Machine-learning estimates, not calculations

When Cmcm NiB(010) on Fm-3m KCl(110) is calculated with estimated r2SCAN+rVV10 (remark: this method failed a lab check: work of separation), the work per unit area to separate the interface into two free surfaces is 0.35 J/m^2.

We ran estimated r2SCAN+rVV10 on antiperovskite Ti₃AlN (110) grown on CsCl-type NdZn (110) and found that its work per unit area to separate the interface into two free surfaces is 2.95 J/m^2.

When tetragonal TiAl (001) grown on rhombohedral Sr₃P₂O₈ (01-12) is calculated with estimated r2SCAN+rVV10 (remark: this method failed a lab check: work of separation), the work per unit area to separate the interface into two free surfaces is 1.11 J/m^2.

When CaCu5-type ThIr₅ (0001) grown on trigonal Ta₂C (0001) is calculated with estimated r2SCAN+rVV10, the work per unit area to separate the interface into two free surfaces is 6.69 J/m^2.